# A fitted model's guesses (not calculations)

Lu3InO6 (space group Cmc21, orthorhombic) by ML-r2SCAN0 (remark: without LO-TO splitting) → highest zone-center phonon frequency 664 cm⁻¹
CoGa3(11-23) (space group R-3m, rhombohedral) by ML-r2SCAN meta-GGA → adsorption energy of O by r2SCAN -0.3 eV
ScYO3(10-10) (space group P63/mmc, hexagonal) by an ML model of the study of adsorption in HSE06 (starting from r2SCAN's structures) → adsorption energy of F by HSE06 0.2 eV
CdMgTe2 (space group Pmn21), (100) surface, from the bulk band edges by ML-HSE06 hybrid DFT → ionization potential 6.0 eV
KHC5O4S2 (space group P21/c, monoclinic) by ML-r2SCAN meta-GGA → electronic permittivity 3.5
Zr2AuP (space group P21/m, monoclinic), neutral P-site vacancy, in the phosphorus-rich limit by ML-r2SCAN meta-GGA → formation energy 4.2 eV
glassy Hf0.5Ti0.47Ge0.03O2 by ML-r2SCAN with HSE06's shift (remark: a learned potential made the glass; this method failed a lab check) → predicted Tauc gap 4.2 eV
Ni20Zn3B6 (space group Fm-3m, cubic), vacancy-mediated Ni self-diffusion, path: the easiest by ML-r2SCAN on a learned potential's paths → migration barrier 1.2 eV
AgAlO2 (space group Fmmm, orthorhombic), Mg-for-Al substitution by ML-r2SCAN with HSE06 band edges (remark: further charges may be stable) → transition level above valence band (0/-1) 0.5 eV
CaGeO4 (space group P212121), (011) surface by ML-r2SCAN meta-GGA → surface energy 0.8 J/m²
VN on ZnO(0001) by ML-r2SCAN meta-GGA → interface energy -0.8 J/m²
Ca-terminated CaSnO3(010)–W(110) interface by ML-r2SCAN+rVV10 with HSE06 band edges → electron barrier 0.0 eV
Bi2O3(−101)–Pd(001) interface by ML-r2SCAN+rVV10 with HSE06 band edges → electron barrier 1.9 eV
Zn2WNi6 (space group P6/mmm, hexagonal) by ML-r2SCAN meta-GGA → bulk modulus 212 GPa
Ir4PtGa5 (space group P4/mmm, tetragonal) by ML-r2SCAN meta-GGA → bulk modulus 230 GPa
α2-Ti3Al(10-10) on top of cubic BaSnO3(110), fit 3 by ML-r2SCAN+rVV10 with HSE06 band edges (remark: this method failed a lab check) → electron barrier -0.8 eV
cubic CdS(110) grown on cubic AlSb(110) by ML-r2SCAN+rVV10 with HSE06 band edges → valence offset (film less substrate) -1.7 eV
Bi3SbH4S8 (space group Cmcm) by ML-r2SCAN+rVV10 → predicted band gap 1.4 eV
Ba(IO3)2 (space group P-3, trigonal) by ML-r2SCAN meta-GGA → hole mass 3 m_e
Sr2TaO3N(130) (space group Cmcm, orthorhombic) by ML-r2SCAN meta-GGA → surface energy 1.1 J/m²
stannite Cu2CdGeS4(110), from the bulk band edges by ML-HSE06 hybrid DFT → ionization potential 6.1 eV
Pt2IrO6(10-10) (space group P-3m1, trigonal) by ML-r2SCAN meta-GGA → work function 6.3 eV
FrCrS2 (space group P63/mmc, hexagonal) by ML-r2SCAN meta-GGA → electronic permittivity by r2SCAN 6.8
Ag2PbF6 (space group P42/mnm, tetragonal) by ML-HSE06 hybrid DFT → electronic permittivity 2.7